Estimated by a model fitted to DFT

formula	symmetry	case	method	remark	transition level ε(+2/+1) measured from the VBM [eV]
4H-silicon carbide	P63mc	pair made of F incorporated on the C sublattice and B incorporated on the Si sublattice	ML-estimated HSE06 hybrid DFT	shallow levels aren't counted	1.81
anatase titanium dioxide	-	pair made of interstitial Na and Y incorporated on the Ti sublattice	ML-predicted HSE06 hybrid DFT	shallow levels aren't counted	0.85